Properties predicted by machine learning for materials that may not exist (not first-principles results):

Calculations on SrPd$_4$In$_6$ (I$\bar{4}$2m) with ML-r²SCAN yield a volume-normalized absorption cross section of a small nanosphere in water (700–1350 nm) of 5.33 μm²/μm³.